a-Si–Ti–La–O–N (26.2 at.% Si, 9 at.% Ti, 2.2 at.% La, 40.7 at.% O and 21.9 at.% N) | ML-DFT-HSE06 (remark: a learned potential made the glass) | estimated energy gap including band tails 3.13 eV